Estimates, from a fitted model

For each compound: ML-estimated low-frequency dielectric constant; ML-estimated enthalpy of formation [eV/atom]; ML-estimated volume per atom [Å³]; ML-estimated compression modulus [GPa]; ML-estimated thermal conductivity [W/(m K)]
Sr2PrNbO6 (space group C2/m) = 33.7 -3.34 14.69 132 1.73
F = 2.82 -0.22 15.15 4.01 2.33
Ru3ZnNb2Ca9O21 = 18.3 -2.70 12.41 126 1.68
Er0.99Ca0.01ZnO3 = 14.5 -2.84 12.34 162 4.59
LiCr3N8 = 14.6 -0.27 8.96 155 13.5
NbLaAgKO5 = 31.0 -2.60 15.09 87 1.18
KSZrN = 23.9 -1.64 18.80 82 4.24
Ti3TmSr2TaO12 = 55 -3.43 12.27 146 1.15
NaP3 = 9.7 -0.25 23.3 18.6 3.14
Zr0.68Ti0.32PbO3 = 168 -2.63 13.86 104 1.34
Se0.6S0.4Cl4 = 5.3 -0.42 27.1 9.3 0.93
PbCr2S4 = 23.6 -0.79 19.16 70 1.60
CaCo0.92Al0.144V0.016Si1.92O6 = 8.4 -2.94 11.12 122 4.01
Al0.91B0.09N (space group P63mc) = 9.8 -1.57 10.13 217 15.3
YSmO3 (space group Pnma) = 22.3 -3.87 14.36 150 2.32
Nb2SrCa3O9 = 23.4 -3.23 13.47 120 2.03